formula & symmetry & functional & result \\
\hline
monoclinic Au$_{8}$CuRu$_{4}$Zn$_{3}$ & #12 & ML-r2SCAN meta-GGA & formation energy 0.01 eV per atom \\
orthorhombic AsS$_{2}$SnZr$_{2}$ & #44 & ML-r2SCAN meta-GGA & Drude plasma frequency 3.70 eV \\
cubic Ir$_{2}$ScTm & #225 & ML-r2SCAN meta-GGA & resistivity ρ at 300 K 4.9 μΩ·cm \\
LuCoZnO4 & Pnma & ML-r2SCAN meta-GGA & estimated band gap E$_{g}$ 1.44 eV \\